These calculated values have been blurred a little, so none is exact

approximate HSE06 predicts that C on O's site next to interstitial Cu in alpha-Al2O3 (R-3c) (remark: C_O–Cu_i(+4) may not be converged; the host may rearrange around C_O–Cu_i(+3); a level of C_O–Cu_i may be missing) has a charge-state transition level (4+/3+) referenced to the VBM of 1.74 eV.
approximate HSE06 gives N on C's site next to a vacancy of C in 4H-SiC (P63mc) a charge-state transition level (0/−) referenced to the VBM of 1.88 eV.
approximate HSE06 predicts that N replacing O in HfO2 (hafnium oxide) (Pca2_1) (remark: the host may rearrange around N_O(+5); N_O(+5) may not be converged) has a charge-state transition level (5+/3+) referenced to the VBM of 0.79 eV.